Estimated by a model fitted to DFT

formula  method  remark  result
Ia-3 Y2O3(110) on P21/c Sr2B2O5(001)  surrogate r2SCAN+rVV10  -  ideal work of separation (W_sep) 2 J m-2
film of cubic TbHg(100) on orthorhombic HfSi(210)  surrogate r2SCAN+rVV10  -  ideal work of separation (W_sep) 2.7 J m-2
Sr(111) on HfGeO4(001) (scheelite structure)  surrogate r2SCAN+rVV10  this method failed a lab check: a work of adhesion's change between two substrates  separation work 2.3 J m-2
film of fcc Pt(111) on orthorhombic V6Si5(110)  surrogate r2SCAN+rVV10  -  ideal work of separation (W_sep) 4.8 J m-2
film of rock-salt TbTe(100) on CsCl-type PrCd(100)  surrogate r2SCAN+rVV10  -  ideal work of separation (W_sep) 1.4 J m-2
F-43m BAs(111)A on P-3m1 TiS2(0001)  surrogate r2SCAN+rVV10  -  ideal work of separation (W_sep) 1.7 J m-2
film of hexagonal LaZn5(11-21) on hexagonal MnSb(10-10)  surrogate r2SCAN+rVV10  -  ideal work of separation (W_sep) 1.7 J m-2
film of orthorhombic Ir2Si(010) on monoclinic BiVO4(010)  surrogate r2SCAN+rVV10  this method failed a lab check: work of separation  ideal work of separation (W_sep) 1.2 J m-2
film of cubic KMgF3(100) on tetragonal ZnSnAs2(110)  surrogate r2SCAN+rVV10  -  ideal work of separation (W_sep) 0.4 J m-2
Sb(0001) on SrHfO3(001) (orthorhombic perovskite structure)  surrogate r2SCAN+rVV10  this method failed a lab check: a work of adhesion's change between two substrates  separation work 0.5 J m-2
I41/amd YSi2(001) on Pnma Sb2S3(100)  surrogate r2SCAN+rVV10  this method failed a lab check: work of separation  ideal work of separation (W_sep) 0.4 J m-2
Hf(0001) bonded to LiAlO2(100)  surrogate r2SCAN+rVV10  this method failed a lab check: a work of adhesion's change between two substrates  separation work 0.9 J m-2
film of rhombohedral Bi(01-12) on cubic CeO2(111)  surrogate r2SCAN+rVV10  this method failed a lab check: work of separation  ideal work of separation (W_sep) 0.6 J m-2
film of rock-salt LaBi(100) on fluorite-type NiSi2(111)  surrogate r2SCAN+rVV10  -  ideal work of separation (W_sep) 1.4 J m-2
film of orthorhombic Cu3Sn(100) on D03 LaMg3(111)  surrogate r2SCAN+rVV10  -  ideal work of separation (W_sep) 2.3 J m-2
film of hcp Lu(0001) on marcasite-type NiSb2(010)  surrogate r2SCAN+rVV10  -  ideal work of separation (W_sep) 2.8 J m-2
film of perovskite Ti3AlC(110) on orthorhombic Sr2PdO3(001)  surrogate r2SCAN+rVV10  this method failed a lab check: work of separation  ideal work of separation (W_sep) 3.1 J m-2
film of cubic SrF2(110) on InSe(0001) (P-6m2)  surrogate r2SCAN+rVV10  -  ideal work of separation (W_sep) 0.2 J m-2
NiAl(110) on BaSO4(100) (baryte structure)  surrogate r2SCAN+rVV10  this method failed a lab check: a work of adhesion's change between two substrates  separation work 0.5 J m-2
film of cubic Pd3Sn(111) on WC-type ZrTe(10-11)  surrogate r2SCAN+rVV10  -  ideal work of separation (W_sep) 2.6 J m-2
film of trigonal Sc2C(01-11) on tetragonal TiSb2(101)  surrogate r2SCAN+rVV10  -  ideal work of separation (W_sep) 1.9 J m-2
Fm-3m Ag(100) on P-3m1 Nd2O2Se(0001)  surrogate r2SCAN+rVV10  this method failed a lab check: work of separation  ideal work of separation (W_sep) 0.8 J m-2
film of monoclinic Nb2Se(100) on CsCl-type TmTl(111)  surrogate r2SCAN+rVV10  -  ideal work of separation (W_sep) 1.8 J m-2
In(101) bonded to 4H-structured SiC(10−10)  surrogate r2SCAN+rVV10  this method failed its lab check  separation work 2.1 J m-2
Li(110) on O-ended PdCoO2(0001) (delafossite structure)  surrogate r2SCAN+rVV10  this method has passed no lab check, and failed one on pairs that react  separation work 5.3 J m-2
film of L12 VIr3(110) on cubic GaN(110)  surrogate r2SCAN+rVV10  this method failed a lab check: work of separation  ideal work of separation (W_sep) 2.9 J m-2
film of monoclinic Te2O5(001) on cubic CsAu(110)  surrogate r2SCAN+rVV10  -  ideal work of separation (W_sep) 0.5 J m-2
film of tetragonal ZrAl3(101) on hexagonal Ti2GaC(0001)  surrogate r2SCAN+rVV10  -  ideal work of separation (W_sep) 3.6 J m-2
film of α-Pt2Si(112) on cubic CeO2(111)  surrogate r2SCAN+rVV10  this method failed a lab check: work of separation  ideal work of separation (W_sep) 1.3 J m-2
film of monoclinic CuAl(001) on perovskite LaLuO3(100)  surrogate r2SCAN+rVV10  this method failed a lab check: work of separation  ideal work of separation (W_sep) 1.5 J m-2
Pm-3m TiRu(111) on Fm-3m NbN(100)  surrogate r2SCAN+rVV10  -  ideal work of separation (W_sep) 3.1 J m-2
Fd-3m La2Hf2O7(110) on Pnma CaTiO3(100)  surrogate r2SCAN+rVV10  -  ideal work of separation (W_sep) 1 J m-2